Neural-network predictions (not simulated directly).

Crystal & Symmetry & System & Method & Result \\
\hline
Be$_2$SrSiB$_2$Se$_7$ & #8 & - & ML-r²SCAN & reflectance below the gap 0.183 \\
Sr$_3$GeO & #62 & - & ML-r2SCAN+rVV10 & universal anisotropy index 0.053 \\
Bi$_2$GdS$_4$Br & #123 & - & ML-r²SCAN & elastic constant (C11) 97 GPa \\
(H3Te)BeNa3 & Pnma & (101) surface, from the bulk band edges & ML-HSE & electron affinity 0.85 eV \\